Surrogate-model predictions

- α-alumina (space group R-3c), complex of Zr incorporated on the Al sublattice and Fe incorporated on the Al sublattice: ML-estimated HSE06 hybrid DFT (remark: shallow levels aren't counted) charge-state transition level (1+/0) referenced to the VBM 3.43 eV
- beta-silicon nitride, complex of a N vacancy and Fe incorporated on the Si sublattice: ML-HSE06 hybrid DFT (remark: shallow levels aren't counted) charge-state transition level (2-/3-) referenced to the VBM 4.66 eV
- monoclinic hafnium oxide, complex of Na incorporated on the Hf sublattice and Ba incorporated on the Hf sublattice: surrogate HSE06 hybrid DFT (remark: shallow levels aren't counted) charge-state transition level (3-/5-) referenced to the VBM 2.68 eV
- 4H-silicon carbide, complex of Na incorporated on the Si sublattice and a C-on-Si antisite defect: surrogate HSE06 hybrid DFT (remark: shallow levels aren't counted) charge-state transition level (1+/0) referenced to the VBM 0.35 eV
- HfZrO4 (HZO) (space group Pc), complex of the C interstitial and N incorporated on the O sublattice, an ordered alloy: surrogate HSE06 hybrid DFT (remark: shallow levels aren't counted) charge-state transition level (7+/3+) referenced to the VBM 0.97 eV
- bixbyite indium oxide (space group Ia-3), complex of the vanadium interstitial and Mo incorporated on the In sublattice: estimated HSE06 hybrid DFT (remark: shallow levels aren't counted) charge-state transition level (4+/3+) referenced to the VBM 1.56 eV
- hexagonal lanthanum oxide, complex of the Cu interstitial and Ti incorporated on the La sublattice: estimated HSE06 hybrid DFT (remark: shallow levels aren't counted) charge-state transition level (1+/0) referenced to the VBM 4.17 eV
- diamond cubic Si (space group Fd-3m), C on Si's site next to Pd on Si's site: ML-HSE06 hybrid DFT (remark: shallow levels aren't counted) charge-state transition level (0/1-) referenced to the VBM 0.95 eV
- α-quartz GeO2 (space group P3121), vacancy of O next to interstitial Ni: ML-predicted HSE06 hybrid DFT (remark: shallow levels aren't counted) charge-state transition level (2+/1+) referenced to the VBM 2.48 eV
- GaAs (gallium arsenide), complex of the Li interstitial and W incorporated on the Ga sublattice: estimated HSE06 hybrid DFT (remark: shallow levels aren't counted) charge-state transition level (1+/0) referenced to the VBM 0.91 eV
- zinc-blende SiGe (space group F-43m), Bi on Ge's site next to interstitial Mn, an ordered alloy: surrogate HSE06 hybrid DFT (remark: shallow levels aren't counted) charge-state transition level (2+/1+) referenced to the VBM 0.51 eV
- low quartz (silica), complex of the Cu interstitial and a Si vacancy: estimated HSE06 hybrid DFT (remark: shallow levels aren't counted) charge-state transition level (2-/3-) referenced to the VBM 5.64 eV
- beta-gallium oxide, complex of the N interstitial and Sn incorporated on the Ga sublattice: ML-estimated HSE06 hybrid DFT (remark: shallow levels aren't counted) charge-state transition level (2+/1+) referenced to the VBM 1.91 eV
- MgO (space group Fm-3m), Hf on Mg's site next to Re on Mg's site: ML-predicted HSE06 hybrid DFT (remark: shallow levels aren't counted) charge-state transition level (2+/1+) referenced to the VBM 4.72 eV
- HfSiO4 (hafnium silicate) (space group I4_1/amd), complex of In incorporated on the Si sublattice and Al incorporated on the Si sublattice: surrogate HSE06 hybrid DFT (remark: shallow levels aren't counted) charge-state transition level (1-/2-) referenced to the VBM 1.32 eV
- InGaZnO4 (IGZO) (space group P2/m), complex of La incorporated on the Ga sublattice and a Ga-on-Zn antisite defect, an ordered alloy: ML-predicted HSE06 hybrid DFT (remark: shallow levels aren't counted) charge-state transition level (2+/1+) referenced to the VBM 0.02 eV